ML estimates for materials that may not exist:

[ML-r2SCAN+rVV10] AuPtTe (Immm): K0 = 104 GPa
[ML-r2SCAN+rVV10 with HSE06 band edges] Fm-3m NiSi2(110) on P4mm BaTiO3(100) (remark: this method failed a lab check): n-type Schottky barrier height = 0.22 eV
[ML-r²SCAN] Co₆₂Sn₂₇W₁₁ glass (remark: a learned potential made the glass): formation energy relative to the pure elements = 0.27 eV per atom
[ML-r2SCAN+rVV10 with HSE06 band edges] rhombohedral Ti₅Al₂C₃(0001)/tetragonal BaS₃(100) (remark: this method failed a lab check): n-type Schottky barrier height = 1.50 eV
[ML-HSE] MnP₂O₆ (manganese(II) metaphosphate) (P3̄1m): electronic part of the relative permittivity (εel) = 3.02
[ML-HSE] Cs₂CaZn₂S₄ (C2/m): formation energy = -1.40 eV per atom
[ML-r²SCAN] LiZrPd₆ (Fm3̄m): plasma frequency ωp = 4.49 eV
[ML-r²SCAN] Y₅ScCu₄ (P4/mmm): modulus of rigidity (G) = 33.7 GPa
[ML-HSE] ordered Cd₀.₂Zn₀.₈S (R3m), S-on-Cd antisite defect (remark: further charges may be stable): (+/0) level relative to the valence band maximum = 0.60 eV
[ML-r²SCAN] Np3UN (P3m1): formation energy = -0.50 eV per atom
[ML-r²SCAN] face-centered tetragonal indium, dilute-limit Tm incorporation: ΔH_sol (elemental solute reference) = -1.24 eV
[ML-r2SCAN+rVV10 with HSE06 band edges] P3121 GeO2(10-10) on Pm-3m BaSnO3(110): valence band offset of GeO₂ with respect to BaSnO₃ = -1.16 eV
[ML-r2SCAN+rVV10] brownmillerite Ba₂In₂O₅(100) with a tetragonal Sn(100) overlayer (remark: this method failed a lab check): work of separation per unit area = 1.93 J m⁻²
[ML-r2SCAN+rVV10] amorphous Hf64Si24Sc12 oxide (remark: a learned potential made the glass): mass density = 7.13 g/cm³
[ML-r²SCAN] CaRh₂Zn (Fm3̄m), (100)-oriented surface: workfunction = 3.36 eV
[ML-r²SCAN] Zr₇Ni₇In₄Sb₃ (R3), (101̄0)-oriented surface: workfunction = 4.04 eV